{"compound": "C7H8N2S", "space_group": "P21/c", "system": "(110) facet, from the bulk band edges", "method": "ML-HSE06", "valence band maximum below the vacuum level [eV]": 5.84}
{"compound": "AcY3O4F4", "space_group": "P-1", "system": "(12-1) facet, from the bulk band edges", "method": "ML-HSE06", "valence band maximum below the vacuum level [eV]": 6.95}
{"compound": "Sr2GaC2N5", "space_group": "P63mc", "system": "(10-10) facet, from the bulk band edges", "method": "ML-r2SCAN", "valence band maximum below the vacuum level [eV]": 3.94}
{"compound": "Ge6O4(BO3)(NO3)", "space_group": "Pmmn", "system": "(001) facet, from the bulk band edges", "method": "ML-HSE06", "valence band maximum below the vacuum level [eV]": 6.84}
{"compound": "MnSn2TaO8", "space_group": "Cmmm", "system": "(201) surface, from the bulk band edges", "method": "ML-r2SCAN+U", "valence band maximum below the vacuum level [eV]": 6.73}
{"compound": "CaMn2As2", "space_group": "I4/mmm", "system": "(001) facet, from the bulk band edges", "method": "ML-r2SCAN", "valence band maximum below the vacuum level [eV]": 2.29}
{"compound": "BaS", "space_group": "P63/m", "system": "(10-10) facet, from the bulk band edges", "method": "ML-HSE06", "valence band maximum below the vacuum level [eV]": 4.47}
{"compound": "ordered GaSb0.5As1.5", "space_group": "Cmc21", "system": "(110) facet, from the bulk band edges", "method": "ML-HSE06", "valence band maximum below the vacuum level [eV]": 4.89}